Output of a DFT surrogate for possibly hypothetical materials:

monoclinic Al4SrO7 in #8, O self-interstitial
functional: ML-DD-RSH-CAM
remark: further charges may be stable
(0/+1) defect level above the top of the valence band: 2.4 eV